A fitted model's guesses for possibly hypothetical materials (not calculations).

Crystal	Method	Remark	Density ρ [g/cm3]
amorphous Ca53B26W21	ML-r2SCAN	a learned potential made the glass	3.84
amorphous Ti76N24	ML-r2SCAN	a learned potential made the glass	4.71
melt-quenched amorphous Zr0.83Hf0.17O1.556N0.296	ML-r2SCAN+rVV10	a learned potential made the glass	6.27
melt-quenched amorphous Ge27Sb16Te57	ML-r2SCAN+rVV10	a learned potential made the glass	5.67